None of the values below was calculated or measured; each is a machine-learned estimate of what the named method would yield. Some random noise has been added.

We consider interstitial Mn trapped by a complex of one vacancy and four N on adjoining lattice sites in silicon, for which the ML-predicted HSE06 interstitial trapping energy (energy before capture minus energy after, neutral charge states throughout) is 0.6 eV.
The ML-predicted HSE06 functional places the complex binding energy (sum of the two neutral formation energies minus that of the neutral pair) for an interstitial Fe atom as a nearest neighbour of interstitial B in wurtzite ZnO at about 1.6 eV.
Modelling the Ag(001)/Ti-ended Ti5Si3(0001) (Mn5Si3 structure) boundary decorated with S at 10.5 atoms per nm² (remark: not checked against measurements) with ML-predicted r2SCAN, one finds that the relaxed interfacial work of separation is 0.8 J/m2.
In the case of Si on the Ge sublattice with the Bi_Ge substitutional defect as its nearest neighbour in Ge, the pairing energy (isolated neutral defects minus neutral pair, positive if bound) from ML-predicted HSE06 is 0.09 eV.
If you need the relaxed work of separation for TiN(001) deposited over Mn at a coverage of 0.28 ML on NiGe(111) (MnP structure) (remark: not checked against measurements), ML-predicted r2SCAN gives 2.4 J/m².
Property: pair binding strength (energy by which the neutral pair lies below its separate neutral constituents); system: In occupying one Si site and a substitutional Sn atom side by side in Si (Fd-3m); ML-predicted HSE06 value: about 0.04 eV.
The ML-predicted HSE06 binding energy (drop in energy from two distant neutral defects to one neutral pair) for Ru on the Si sublattice directly beside Fe occupying one Si site in SiGe (F-43m) is 0.3 eV.
Within the ML-predicted r2SCAN approximation, the segregation energy (negative when the best interface site is more stable than a site inside the semiconductor) for Bi on the Ge sublattice at an interface site in the Lu3Si5 (AlB2 type with ordered vacancies)/Ge(110) stack (remark: an idealized interface) takes the value -1.3 eV.
The segregation energy (energy change on moving the dopant from inside the semiconductor to its most stable interface site) for the Ru interstitial located at the Si(001)/Pt3Sn boundary (remark: an idealized interface), according to ML-predicted r2SCAN, is -1.67 eV.
In the case of Pb(111) on NaCl(001) (rock salt structure) with H at a dose of 5.6e14 cm^-2 where the two meet (remark: this method failed a lab check: a work of adhesion's change between two substrates), the work of separation from ML-predicted r2SCAN+rVV10 is about 0.3 J/m².
The defect-pair binding energy (all species neutral, positive for attraction) that ML-predicted HSE06 assigns to an extra Mo atom between lattice sites directly beside an extra Fe atom between lattice sites in SnO2 (P42/mnm) is -0.18 eV.
For the Nb(110)/TiN(110) (rock salt structure) junction incorporating 2.3e14 Si atoms per square centimetre (remark: this method has passed no lab check, and failed one on pairs that react), the ML-predicted r2SCAN+rVV10 relaxed work of adhesion is about 3.7 J/m².
